# Output of a DFT surrogate for possibly hypothetical materials

Pt4Ge8P (P4mm) by ML-r2SCAN meta-GGA → ħω_p 3.95 eV
K9YTl3Sn2Au19 (Imma) by ML-r2SCAN meta-GGA → ħω_p 2.35 eV
HfTaTi3Fe4Cu3 (I-42m) by ML-r2SCAN meta-GGA → ħω_p 2.96 eV
Sc4AgS2 (Cmcm) by ML-r2SCAN meta-GGA → ħω_p 2.48 eV
Y12BiTe9P2 (Cmmm) by ML-r2SCAN+rVV10 → ħω_p 2.62 eV
SiMo3Ru6Au2 (P4/mmm) by ML-r2SCAN meta-GGA → ħω_p 4.65 eV
LuTaGe (P4/nmm) by ML-r2SCAN meta-GGA → ħω_p 3.89 eV
LiTm2Rh3 (P2/m) by ML-r2SCAN meta-GGA → ħω_p 5.00 eV
Mn4AlSiC2 (P-6m2) by ML-r2SCAN meta-GGA → ħω_p 2.65 eV
Ca2RhIn (Cm) by ML-r2SCAN+rVV10 → ħω_p 3.63 eV
LaCu2InSi (P4/nmm) by ML-r2SCAN meta-GGA → ħω_p 4.95 eV
Y12Sn4Ge3Te6Se2 (C2/m) by ML-r2SCAN+rVV10 → ħω_p 1.49 eV
CaZr2Zn3 (P4/mmm) by ML-r2SCAN meta-GGA → ħω_p 2.84 eV
Ti2VB2 (Cmmm) by ML-r2SCAN meta-GGA → ħω_p 3.71 eV
Zr4Cu2Ga5 (P2/m) by ML-r2SCAN meta-GGA → ħω_p 3.10 eV
YTiN2 (P63/mmc) by ML-r2SCAN meta-GGA → plasma energy ħω_p (r2SCAN) 3.68 eV
Ca8IrSn2 (C2/m) by ML-r2SCAN meta-GGA → ħω_p 1.72 eV
SmZnIn (P63/mmc) by ML-r2SCAN meta-GGA → ħω_p 3.67 eV
BaCa2AlSb5Pd9 (Pmmm) by ML-r2SCAN meta-GGA → ħω_p 3.65 eV
Zr3CoIn (C2/m) by ML-r2SCAN meta-GGA → ħω_p 2.21 eV
ScHfRuNi (F-43m) by ML-r2SCAN meta-GGA → ħω_p 5.10 eV
Pt5GeAs (P4/mmm) by ML-r2SCAN meta-GGA → ħω_p 3.75 eV
HfZrAs (Pnma) by ML-r2SCAN meta-GGA → ħω_p 2.91 eV
Zn3Cr2Ga10Co9 (P4/mmm) by ML-r2SCAN meta-GGA → ħω_p 2.94 eV
Sc4Rh2Pt3 (C2/m) by ML-r2SCAN meta-GGA → ħω_p 3.76 eV
Sc2NiZn3 (R-3m) by ML-r2SCAN meta-GGA → ħω_p 4.71 eV
Hf3CrAg3Sn2Pd (I-4) by ML-r2SCAN meta-GGA → ħω_p 2.09 eV
Ti3Pt2 (Pmmm) by ML-r2SCAN+rVV10, from the Fermi surface → directionally averaged Drude plasma energy 3.64 eV
MoAg4Fe5 (P4/mmm) by ML-r2SCAN meta-GGA → ħω_p 4.67 eV
Cs2HfZn3HgF13 (C2/m) by ML-r2SCAN meta-GGA → ħω_p 1.33 eV
Ca2OsSi (Amm2) by ML-r2SCAN meta-GGA → ħω_p 3.13 eV
Pd2CoIn (I4/mmm) by ML-r2SCAN meta-GGA → ħω_p 5.39 eV